Output of a DFT surrogate for real and hypothetical materials.

[ML-r2SCAN+rVV10] AgSbCl₆ (No. 12): hole effective mass m_h* = 1.86 m₀
[ML-r2SCAN+U] Nb₃FeBa₂Cs₂O₁₂ (No. 1): formation enthalpy = -2.83 eV atom⁻¹
[ML-DFT-HSE06] AgSc₇K₃As₄SO₇ (No. 15): estimated band gap = 0.00 eV
[ML-DFT-r2SCAN] Al₇GaN₈ (No. 8): average linear thermal expansion coefficient at room temperature = 3.1 ppm/°C
[ML-r2SCAN with HSE06 band edges] ScGe on InAs(001) (remark: this method failed a lab check): n-type Schottky barrier = -0.58 eV
[ML-r2SCAN+U] CoNiLi₂O₄ (No. 2): electron effective mass m* = 3.3 m₀
[ML-DFT-r2SCAN] Sc8Zn2ReMo5Au (I4mm): estimated band gap = 0.00 eV
[ML-DFT-r2SCAN] bcc Mo, isolated Cu solute atom: solution energy relative to the elemental solute = 1.12 eV